Machine-learning estimates, not calculations

{"formula": "ZrSi(210) covered by Nb(110)", "xc": "estimated r2SCAN+rVV10", "remark": "this method has passed no lab check, and failed one on pairs that react", "interfacial cleavage energy [J/m2]": 3.58}
{"formula": "hexagonal La(0001)/CsCl-type TmTl(100) interface", "xc": "estimated r2SCAN+rVV10", "work of separation (WoS) [J/m2]": 2.35}
{"formula": "I4/mcm BaTe2(112) on F-43m BeTe(110)", "xc": "estimated r2SCAN+rVV10", "work of separation (WoS) [J/m2]": 0.46}
{"formula": "cubic InP(110)/tetragonal InGaP2(100) [zincblende (110)] interface", "xc": "estimated r2SCAN+rVV10", "work of separation (WoS) [J/m2]": 1.85}